Estimates from a network trained on simulations (not calculations).

When ScGe4In [P-3c1] is calculated with ML-r2SCAN, the resistivity times mean free path is 32.5 ×10⁻¹⁶ Ω m².
When Ba2LaSi2Ge2 [P3m1] is calculated with ML-r2SCAN, the interband ε2 (0.75 eV) is 22.4.